Estimates, from a fitted model

# ML-estimated volume per atom [Å³]; ML-estimated Debye characteristic temperature [K]; ML-estimated thermal conductivity [W/(m K)]; ML-estimated incompressibility [gigapascals]
YAuCl 23.5, 210, 8.5, 57
WSe₂O₉ 14.32, 259, 2.84, 27.3
SrPdWO₆ 13.63, 340, 3.77, 96
Ag3OsO4 13.43, 211, 1.94, 94
CaZn6S8 20.6, 320, 2.30, 65
K2ZrSi3H2O10 13.26, 461, 1.76, 51
RbC₄O₂N₂H₃Se 13.51, 214, 1.58, 12.1
Ti6Tl5LiSe27 25.6, 171, 0.66, 25.5
LiV₂FeO₇ 12.13, 467, 2.99, 72
K₄SrSn₃O₉ 15.51, 393, 2.06, 85
RbNbGeO₅ 15.22, 391, 1.66, 78
PrLi₃Sb₂ (space group P3̄m1) 22.3, 297, 2.12, 43.9
Ho₇Bi₂O₁₃Cl 15.18, 323, 1.33, 111
Ba₃Bi₅BrO₁₀ 20.3, 203, 0.99, 38.2
Tm3Mn3Al2Si 18.99, 327, 2.55, 86
GaH₆CN₃F₄ 9.19, 351, 1.44, 25.0